Machine-learning estimates, not calculations

D0a TaNi3(100)/cubic Fe(110) by surrogate r²SCAN+rVV10 => separation work 5.09 J m⁻²
cubic TbHg(100)/monoclinic Ir4Si5(001) by surrogate r²SCAN+rVV10 => separation work 3.64 J m⁻²
cubic YPt3(100)/orthorhombic SrN6(011) by surrogate r²SCAN+rVV10 (remark: this method failed a lab check: work of separation) => separation work 0.74 J m⁻²
cubic MgAu(111)/rhombohedral Sr3P2O8(0001) by surrogate r²SCAN+rVV10 (remark: this method failed a lab check: work of separation) => separation work 0.68 J m⁻²